| compound | space group | method | result |
|---|---|---|---|
| La2BeFe3Ru | P-6m2 | ML-r²SCAN | orientation-averaged linear expansion coefficient α(300 K) 10.4 ppm/°C |
| CdIn2GeN4 | I-4 | ML-r2SCAN+rVV10, quasi-harmonic to first order | mean linear thermal expansion coefficient at room temperature from r2SCAN 3.7 ppm/°C |